Within ML-HSE06, ZnCdSiAg4GeTe8 (space group P-1) is found to have an estimated energy band gap of 0.92 eV. ordered Mg3As1.5P0.5 (space group P4_2/nmc, no. 137) was studied in ML-r2SCAN+rVV10, where its shear modulus G equals 28.0 GPa. CuPuNS (space group R-3m, no. 166) was studied in ML-HSE06, where its estimated energy band gap equals 0.13 eV. Within ML-r2SCAN+D3, amorphous gallium-germanium-tellurium (16 at.% Ga, 30 at.% Ge and 54 at.% Te) (remark: a learned potential made the glass) is found to have an estimated band gap excluding tail states of 1.08 eV. Ca3Hf6Ru3N6O10 (space group I-4) was studied in ML-HSE06, where its estimated energy band gap equals 1.08 eV. Within ML-HSE06 + SOC, an AlGaAs (12.5% Al)/GaAsP (81.25% P) heterostructure, coherently strained to (001)-oriented GaP (remark: this method failed a lab check) is found to have a band offset VBM(Al0.125Ga0.875As) − VBM(GaAs0.1875P0.8125) of 0.49 eV. Within ML-r2SCAN with HSE06 band edges, the c-BN (110)/Sb interface (remark: this method failed a lab check) is found to have an n-SBH of 2.37 eV. the SrBi2O4(112) surface (space group I4/mmm, no. 139) (from the bulk band edges) was studied in ML-HSE06, where its E_vac − E_VBM equals 4.73 eV. Within ML-r²SCAN, the TaNb7CuNi(010) surface (space group Ima2, no. 46) is found to have a surface energy per unit area of 2.43 J/m2. Within ML-r2SCAN with HSE06's shift, amorphous Al64Zr25Hf11 oxide (remark: a learned potential made the glass; this method failed a lab check) is found to have an estimated Tauc band gap of 5.52 eV. Within ML-r²SCAN, Ca3Mg6Fe4B2Se18 (space group P1, no. 1) is found to have a static k value of 10.6. Mn3PtSb2 (space group P-4m2, no. 115) was studied in ML-r²SCAN, where its B_0 equals 86 GPa.